compound  space group  system  method  remark  result
Hf₀.₇Al₀.₃O₁.₈₅/Ga₂AsSb interface  -  -  ML-r²SCAN with hybrid band edges  a learned potential made the glass; this method failed a lab check  ΔEc (barrier for electrons) 2.7 eV
CaSc₆Ti₄C₃S₁₀  P4/nmm, #129  (001) surface  ML-vdW-DF-cx  -  work function Φ 3.3 eV
CsTlAt₃  P6₃/mmc, #194  at 300 K  ML-r²SCAN+U+rVV10  -  isotopically pure lattice thermal conductivity 0.25 W m⁻¹ K⁻¹
KVP₂Se₇  C2, #5  -  ML-r²SCAN  without LO-TO splitting  ω_max(Γ) 475 cm^-1
Pt₈Ge₂Bi  P4/mmm, #123  (112) surface  ML-r²SCAN  -  work function Φ 4.9 eV
SrZn₅  Imm2, #44  -  ML-r²SCAN  -  Drude plasma frequency 5.4 eV
(Al₂O₃)₀.₄₇₉(WO₃)₀.₃₄₇(Ga₂O₃)₀.₁₇₄ glass  -  -  ML-r²SCAN+rVV10  a learned potential made the glass  ρ 4.6 g/cc
β-AlIn0.25Ga0.75O3/β-AlIn0.5Ga0.5O3 on β-Ga2O3(010)  -  -  an ML model of a dielectric-dependent hybrid with spin–orbit coupling  this method failed a lab check  valence band offset (β-AlIn₀.₂₅Ga₀.₇₅O₃ relative to β-AlIn₀.₅Ga₀.₅O₃) 0.0 eV
tetragonal WSi₂ (110) on a tetragonal PbTiO₃ (210) substrate  -  -  ML-r²SCAN+rVV10  this method failed a lab check  work of separation 1.6 J/m²
BaPtBi2  P4/nmm  Bi and Ba on each other's sites, charge: 0  ML-r²SCAN  -  antisite pair formation energy (nearby sites) 2.1 eV
Be₂Cd₉Se₄S₇  P1, #1  (011̄) surface  ML-r²SCAN  -  surface energy per unit area 0.4 J/m²
YAuSn  Pnma, #62  (201) surface  ML-r²SCAN  -  surface energy per unit area 1.1 J/m²
Li₁₃ScHf₅N₁₂  P31m, #157  neutral N vacancy (V_N), N-rich  ML-r²SCAN  -  ΔEf 4.5 eV
La₆Sc₄GaSm₄BO₂₄  I4̄c2, #120  -  ML-HSE06  4f levels left out  predicted band-gap energy 5.2 eV
Mg₂Sc₂TaCrB₄Ru₁₀  Cmmm, #65  (131) surface  ML-r²SCAN  -  work function Φ 4.3 eV
KCaAg₂Te₄  I4mm, #107  -  ML-r²SCAN+rVV10  -  G-modulus 18 GPa